monolayer MoSe2 contacted by VTe2; ML-r2SCAN+rVV10; ideal work of separation (unrelaxed): 0.30 J m-2
monolayer SnO on AuAl2(111); ML-r2SCAN+rVV10; ideal work of separation (unrelaxed): 0.81 J m-2
monolayer MoSe2 contacted by IrTe2; ML-r2SCAN+rVV10; ideal work of separation (unrelaxed): 0.32 J m-2
monolayer WSSe (S side down) contacted by Al(110); ML-r2SCAN+rVV10; ideal work of separation (unrelaxed): 0.59 J m-2
monolayer SnS2 on Pt(111); ML-r2SCAN+rVV10; ideal work of separation (unrelaxed): 1.68 J m-2
monolayer BiOCl contacted by Cr(110); ML-r2SCAN+rVV10; ideal work of separation (unrelaxed): 1.52 J m-2
monolayer PbI2 on Ta2Se; ML-r2SCAN+rVV10; ideal work of separation (unrelaxed): 0.22 J m-2
monolayer ZrS3 contacted by Cd(0001); ML-r2SCAN+rVV10; ideal work of separation (unrelaxed): 0.46 J m-2
monolayer Sb2Te3 contacted by Ru(11-20); ML-r2SCAN+rVV10; ideal work of separation (unrelaxed): 4.24 J m-2
monolayer GaTe contacted by NiSi2(110); ML-r2SCAN+rVV10; ideal work of separation (unrelaxed): 0.34 J m-2
monolayer TiS3 on Cu3Au(111); ML-r2SCAN+rVV10; ideal work of separation (unrelaxed): 1.04 J m-2
monolayer antimonene on V(110); ML-r2SCAN+rVV10; ideal work of separation (unrelaxed): 1.89 J m-2